Source of all values: a machine-learned model estimating the named method's output, not calculations or measurements. Some random noise has been added.

We consider a monovacancy with four N substituted in its first shell in germanium with a single Mo interstitial attached, for which the ML-estimated HSE06 sequential binding energy (energy with which the preformed neutral cluster holds one further neutral interstitial) is 1.7 eV.
The table lists the ML-estimated HSE06 neutral-pair binding energy (positive when the pair is more stable than its separate neutral parts) for a pair of adjacent defects in tetragonal SrTiO3 comprising one Mn atom in an interstitial position and the Cr_i defect as about 2.4 eV.
The ML-estimated HSE06 total binding energy (neutral cluster relative to all its separate neutral parts, positive if bound) for a complex of one vacancy and one As and two Te on adjoining lattice sites in Ge is 6.1 eV.
ML-estimated HSE06 predicts the pairing energy (isolated neutral defects minus neutral pair, positive if bound) for a monovacancy adjacent to one Zr atom in place of a host Si atom in Si to be about 3.0 eV.
For one Hf atom in an interstitial position with Bi occupying one O site as its nearest neighbour in BeO, the pair binding strength (energy by which the neutral pair lies below its separate neutral constituents) at the ML-estimated HSE06 level of theory is 4.93 eV.
If ML-estimated HSE06 is used for an extra Pt atom between lattice sites with As substituting for Si as its nearest neighbour in silicon, the resulting neutral binding energy (referenced to the two isolated neutral defects, positive if pairing is favoured) is about 0.4 eV.
Estimated bulk-to-interface transfer energy (dopant energy at the best interface site minus that in the semiconductor) for a substitutional Mg atom at the interface that SiGe(001) forms with YGa6 (remark: an idealized interface) (ML-estimated r2SCAN): -1.40 eV.
